Formula; Symmetry; System; Theory; Remark; Result
BeNbO4; Pnna; -; ML-r²SCAN+rVV10; -; formation energy -2.62 eV per atom
Ba0.5Sr0.5TiO3/Ba0.5Pb0.5HfO3 heterojunction (substrate: K0.5Ag0.5TaO3(001)); -; -; an ML model of a dielectric-dependent hybrid + SOC; this method failed a lab check; electron barrier from the first layer into the second 0.92 eV
Pna21 BeSiN2(100) on I-42d MgGeAs2(100); -; -; ML-r²SCAN+rVV10 with HSE06 band edges; -; valence offset (film less substrate) -2.36 eV
Ba2HfOF6; C2/m, monoclinic; (010) facet; ML-r²SCAN+U+rVV10; -; ionization energy 7.25 eV
Tm2ZrO5; Cmcm; (100) surface, from the bulk band edges; ML-r²SCAN; 4f levels left out; ionization energy 5.83 eV
a-SiO2/a-HfO2 heterostructure with a ternary oxide interlayer of 75 cation% Gd and 25 cation% Sr; -; -; ML-r²SCAN; "a learned potential made the glass; this method failed a lab check; the HfO2 is largely crystalline"; threshold shift -0.671 V
YTi4Fe9; Cm, monoclinic; -; ML-r²SCAN; -; formation energy -0.13 eV per atom
Fm-3m PbSe(100) on R-3m Bi2Te3(0001); -; -; ML-r²SCAN+rVV10; this method failed a lab check; work of separation 0.38 J/m²
RbNaY2O4; P-6m2; -; ML-r²SCAN+rVV10; -; hole mass 3.5 m_e
LaNi3Cu2; P6/mmm, hexagonal; (10-10) facet; an ML model of the study of adsorption in HSE06 (starting from r²SCAN's structures); -; adsorption energy of N by HSE06 -0.86 eV
Pm-3m ZrRu(111) covered by Pm-3m MgAu(110); -; -; ML-r²SCAN+rVV10; this method failed a lab check; work of separation 3.10 J/m²
amorphous Ge62Nb17Se21; -; -; ML-r²SCAN+rVV10; a learned potential made the glass; formation energy -0.06 eV/atom
Fm-3m Al(111) covered by P6_3/mmc La(0001); -; -; ML-r²SCAN+rVV10; this method failed a lab check; work of separation 2.22 J/m²
Hf on AlGaN2(000-1); -; -; ML-r²SCAN with HSE06 band edges; this method failed a lab check; electron barrier 1.00 eV
Y3RhPt2Al2Sn; Amm2, orthorhombic; -; ML-r²SCAN; -; bulk modulus 116 GPa
C16H12Cl2OS; P2_1, monoclinic; -; ML-r²SCAN+rVV10; -; hole mass 8.6 m_e
glassy barium silicon oxide (Ba0.73Si0.27O1.27); -; -; ML-r²SCAN+rVV10; a learned potential made the glass; density 5.03 g/cm³
C4H8Cl3NO; Cc, monoclinic; -; ML-r²SCAN; -; electronic permittivity 2.52
glassy silicon potassium germanium oxide (Si0.54K0.29Ge0.17O1.565); -; -; ML-r²SCAN+rVV10; a learned potential made the glass; formation energy -2.62 eV/atom
glassy TiGeAlON (21 at.% Ti, 12.1 at.% Ge, 2.5 at.% Al, 53.5 at.% O and 11 at.% N); -; -; an ML model of a learned potential; -; density 4.10 g/cm³
Co4TaGe3; R3, rhombohedral; (10-11) facet; ML-PBEsol; -; surface energy 1.74 J/m²
Mg2NiPd3; R-3m, rhombohedral; -; ML-r²SCAN; -; plasma frequency 4.32 eV
Y(10-10)/ML WSe2 junction; -; -; ML-r²SCAN+rVV10; -; unrelaxed work of separation 1.91 J/m²
Sr2Au4Mn3In; P-4m2, tetragonal; -; ML-r²SCAN; -; plasma frequency 3.10 eV
amorphous Sr45Ag32Sn23 oxide; -; -; ML-r²SCAN+rVV10; a learned potential made the glass; Young's modulus 63 GPa
BiAsO3; R3m, rhombohedral; V_O defect, at the defect's most favorable μ limit; ML-r²SCAN+rVV10 with HSE06 band edges; further charges may be stable; formation energy with Fermi level in mid gap 1.05 eV
amorphous Sb50La35Al15 oxide; -; -; ML-HSE06; a learned potential made the glass; predicted gap with tail states 4.28 eV
P2/c YTaO4(010) with a Fm-3m CaO(100) overlayer; -; -; ML-r²SCAN+rVV10 with HSE06 band edges; -; valence offset (film less substrate) 1.79 eV
a-LaNdO3 on a Si substrate; -; -; ML-r²SCAN with hybrid band edges; "a learned potential made the glass; this method failed a lab check; 4f levels left out"; electron barrier 1.70 eV
WSi2(110)/ML phosphorene junction; -; -; ML-r²SCAN+rVV10; -; unrelaxed work of separation 1.93 J/m²
Ag(100)/ML PtS2 junction; -; -; ML-r²SCAN+rVV10 with HSE06 band edges; this method failed a lab check; electron barrier 0.82 eV
CaNd2TiAs2N2; R-3m, rhombohedral; (10-14) facet; ML-r²SCAN; -; adsorption energy of OH by r2SCAN -1.16 eV